formula  symmetry  system  theory  remark  result
junction between Ga₀.₈₇₅In₀.₁₂₅N and Ga₀.₇₅In₀.₂₅N on a (0001) GaN substrate  -  -  ML-HSE06 + SOC  this method failed a lab check  valence-band edge of In₀.₁₂₅Ga₀.₈₇₅N above that of In₀.₂₅Ga₀.₇₅N -0.1 eV
Ir₄Ni₉Cu₈Al₃Hf₁₂  Cm, monoclinic  -  ML-r2SCAN  -  G 67 GPa
amorphous Si64H36 at 2.072 g/cm³  -  -  ML-r2SCAN+rVV10  a learned potential made the glass  elastic modulus (E) 76 GPa
junction between Al₀.₁₈₇₅Ga₀.₈₁₂₅As₀.₀₆₂₅P₀.₉₃₇₅ and Si on a (001) GaAs₀.₈₇₅Sb₀.₁₂₅ substrate  -  -  ML-HSE06 + SOC  this method failed a lab check  valence-band edge of Al₀.₁₈₇₅Ga₀.₈₁₂₅As₀.₀₆₂₅P₀.₉₃₇₅ above that of Si -0.2 eV
WIr3 on CdS(0001)  -  -  ML-r2SCAN with HSE06 band edges  this method failed a lab check  Schottky barrier height for electrons 0.1 eV
tetragonal MnF₂(100) deposited on PbFCl-type LaSF(001)  -  -  ML-r2SCAN+rVV10  this method failed a lab check  ideal work of separation (W_sep) 0.9 J/m²
KVO₉S₂  P2₁2₁2₁, orthorhombic  Cr_V  ML-DD-RSH-CAM  further charges may be stable  transition level ε(-1/0) measured from the VBM 3.4 eV
amorphous Ti₀.₁Hf₀.₉S₂ on a SiGe substrate  -  -  ML-r2SCAN with hybrid band edges  a learned potential made the glass; this method failed a lab check  conduction-band offset ΔE_c (Hf₀.₉Ti₀.₁S₂ relative to SiGe) 1.1 eV
VTa₃S₆  P6₃22, hexagonal  paired Ta-on-V and V-on-Ta antisites, charge: 0  ML-r2SCAN  -  total energy change on exchanging the positions of two nearby atoms 1.6 eV
In₄Eu₃O₉  R3, rhombohedral  -  ML-r2SCAN  -  directionally averaged lattice thermal conductivity κ_l at 300 K for a monoisotopic composition (Peierls–Boltzmann equation, r2SCAN) 2.8 W/mK
junction between AlP₀.₈₇₅As₀.₁₂₅ and GaSb₀.₉₃₇₅P₀.₀₆₂₅ on a (001) In₀.₂₅Ga₀.₇₅As substrate  -  -  ML-HSE06 + SOC  this method failed a lab check  conduction-band edge of GaP₀.₀₆₂₅Sb₀.₉₃₇₅ above that of AlAs₀.₁₂₅P₀.₈₇₅ 0.6 eV
MgHfSb  P4/nmm, tetragonal  (102) facet  ML-r2SCAN  -  surface formation energy 0.9 J/m²